A fitted model's guesses for materials that may not exist.

ML-r2SCAN run on Ti₂Ta (P6₄22, hexagonal) finished: mean linear CTE at 300 K = 6.8 10⁻⁶/K
ML-r2SCAN, quasi-harmonic to first order run on MgSiO₃ (Ibam, orthorhombic) finished: mean linear thermal expansion coefficient at 300 K from r2SCAN = 4.1 10⁻⁶/K
ML-r2SCAN, quasi-harmonic to first order run on Ga₉Pd₂Y₃ (Immm, orthorhombic) finished: mean linear thermal expansion coefficient at 300 K from r2SCAN = 14.5 10⁻⁶/K
ML-r2SCAN run on Hf₁₆C₅N₃ (R-3m, rhombohedral) finished: mean linear CTE at 300 K = 5.6 10⁻⁶/K